At the ML-GGA-PBEsol level, SrFeAsO (space group Cm) shows a bulk elastic modulus of 67 GPa.

According to ML-r²SCAN, Hf₄Rh₅Ir (space group R-3) has an electrical resistivity at 300 K of 52 μΩ cm.

At the ML-r2SCAN+rVV10, averaged at 300 K level, MgSe (space group P6₃mc) shows an avg. m_h* of 1.53 m_e.

According to ML-r²SCAN, the (0 1 0) surface of SrAg₅In₂ (space group Immm) has an E_surf of 0.72 J/m².

At the ML-r2SCAN+rVV10 with HSE06 band edges level, fcc gold(111) deposited on cubic xenon(100) (remark: this method failed a lab check) shows an E_c − E_F at the interface of 3.67 eV.

According to ML-r2SCAN with HSE06 band edges, Zr on Se's site in Sr3ZrSe5 (space group Pmma) (in the growth that favours it most) (remark: further charges may be stable) has a defect formation energy at mid-gap of 2.07 eV.

According to ML-r2SCAN+rVV10 with HSE06 band edges, fcc aluminum(110) deposited on orthorhombic calcium chloride (100) (remark: this method failed a lab check) has an E_c − E_F at the interface of 2.53 eV.

According to ML-r²SCAN, the (21-31) surface of NaB₂ (space group P6/mmm) has an E_surf of 0.64 J/m².